Estimates from a network trained on simulations for possibly hypothetical materials (not calculations)

Task: estimate the ML-r²SCAN+rVV10 result for AsH (space group C2/m, monoclinic).
Answer: mean electron effective mass 0.266 electron masses

Task: estimate the ML-r²SCAN+rVV10, without spin-orbit coupling, over all directions result for InSnS3 (space group P-31m, trigonal).
Answer: mean electron effective mass 0.226 electron masses

Task: estimate the ML-r²SCAN result for HgTeO4 (space group Pbcn, orthorhombic).
Answer: mean electron effective mass 0.30 electron masses

Task: estimate the ML-r²SCAN result for BaYIO6 (space group P312, trigonal).
Answer: mean electron effective mass 0.71 electron masses

Task: estimate the ML-r²SCAN+rVV10 result for Rb4RaSb2 (space group R-3m, rhombohedral).
Answer: mean electron effective mass 0.196 electron masses

Task: estimate the ML-r²SCAN+rVV10 result for Na2RuSe6Br9 (space group Pna2_1, orthorhombic).
Answer: mean electron effective mass 9.5 electron masses

Task: estimate the ML-r²SCAN result for TlLiPO3F·H2O (space group P2_1/c, monoclinic).
Answer: mean electron effective mass 1.10 electron masses

Task: estimate the ML-r²SCAN+rVV10 result for Ba2Sr2GaGe3S11 (space group C2, monoclinic).
Answer: mean electron effective mass 1.73 electron masses

Task: estimate the ML-r²SCAN+rVV10 result for CrIBr2 (space group C2/m, monoclinic).
Answer: mean electron effective mass 2.56 electron masses

Q: What does ML-r²SCAN give for CsUO4 (space group P4/mmm)?
A: The mean electron effective mass is 11.1 electron masses.

Task: estimate the ML-r²SCAN+rVV10 result for Bi2CuInSe5 (space group Cmc2_1, orthorhombic).
Answer: mean electron effective mass 0.262 electron masses

Task: estimate the ML-r²SCAN+rVV10 result for C13H8F2N4S (space group C2/c, monoclinic).
Answer: mean electron effective mass 6.2 electron masses

Q: What does ML-r²SCAN+U give for MgGd2Ti2O8 (space group C2, monoclinic)?
A: The mean electron effective mass is 4.2 electron masses.

Task: estimate the ML-r²SCAN+rVV10 result for CsAgPtSe3 (space group P2_1/c, monoclinic).
Answer: mean electron effective mass 0.70 electron masses

Task: estimate the ML-r²SCAN result for Nd2OSeF2 (space group R3c).
Answer: mean electron effective mass 1.37 electron masses

Q: What does ML-r²SCAN give for NaMnInS4 (space group Pbcm)?
A: The mean electron effective mass is 1.08 electron masses.

Task: estimate the ML-r²SCAN result for Hg3WO6 (space group R-3, rhombohedral).
Answer: mean electron effective mass 0.46 electron masses

Q: What does ML-r²SCAN give for BaB3Mg4O12 (space group P1, triclinic)?
A: The mean electron effective mass is 12.6 electron masses.

Q: What does ML-r²SCAN+U give for Cr9Co9CuAg2O28 (space group C2/m, monoclinic)?
A: The mean electron effective mass is 8.6 electron masses.

Q: What does ML-r²SCAN+rVV10 give for BaLa2Ge2S8 (space group Cc, monoclinic)?
A: The mean electron effective mass is 2.9 electron masses.

Task: estimate the ML-r²SCAN result for Nd3MnAl2AgS9 (space group P6_3, hexagonal).
Answer: mean electron effective mass 4.1 electron masses

Q: What does ML-r²SCAN, without spin-orbit coupling, over all directions give for Rb4ScNp3S8 (space group R-3m, rhombohedral)?
A: The mean electron effective mass is 0.49 electron masses.

Task: estimate the ML-r²SCAN result for DySnSbO6 (space group P312, trigonal).
Answer: mean electron effective mass 0.39 electron masses

Q: What does ML-r²SCAN+U+rVV10 give for K2UI2Cl4 (space group C2/m, monoclinic)?
A: The mean electron effective mass is 20.5 electron masses.

Task: estimate the ML-r²SCAN+rVV10 result for PTe (space group P2_1/c, monoclinic).
Answer: mean electron effective mass 0.70 electron masses

Q: What does ML-r²SCAN give for K3Sc(BO3)2 (space group Pnnm, orthorhombic)?
A: The mean electron effective mass is 0.70 electron masses.

Task: estimate the ML-r²SCAN+rVV10 result for K6AlZn4TeAs5 (space group R-3m, rhombohedral).
Answer: mean electron effective mass 0.176 electron masses

Task: estimate the ML-r²SCAN+U result for Ag2CrZr3O8 (space group R3m).
Answer: mean electron effective mass 1.20 electron masses

Q: What does ML-r²SCAN+rVV10 give for VCl3·6H2O (space group R-3c, rhombohedral)?
A: The mean electron effective mass is 29 electron masses.

Task: estimate the ML-r²SCAN+rVV10 result for CsAgPt3Se4 (space group P6/mmm).
Answer: mean electron effective mass 0.54 electron masses

Q: What does ML-r²SCAN give for Zn4Si3Ag8GeSe4S12 (space group Cm)?
A: The mean electron effective mass is 0.223 electron masses.

Task: estimate the ML-r²SCAN result for Cs3Rb2NaIn2As4 (space group P-4, tetragonal).
Answer: mean electron effective mass 0.185 electron masses